Properties predicted by machine learning for known or invented materials (not first-principles results):

We ran ML-r2SCAN with HSE06 band edges on Y-site Cu in YAl3(BO3)4 (space group R32) (defect formation energy minimized over growth conditions) (remark: further charges may be stable) and found that its formation energy at the VBM for charge state 0 is 2.08 eV.